I41/amd MoB(001) on R32 Ni3Se2(11-20) / ML-r2SCAN+rVV10 (remark: this method failed a lab check) / interface separation energy: 2.55 J/m²
I4mm BaSrTi2O6(110) [perovskite (100)] on I41/a BaWO4(001) / ML-r2SCAN+rVV10 (remark: this method failed a lab check) / interface separation energy: 1.24 J/m²
aluminum(111) on top of Sc3InN(100) / ML-r2SCAN+rVV10 (remark: this method failed a lab check) / interface separation energy: 2.22 J/m²
TiW(100) [bcc (100)] on top of Zr5Si3(10-10) / ML-r2SCAN+rVV10 (remark: this method failed a lab check) / interface separation energy: 4.11 J/m²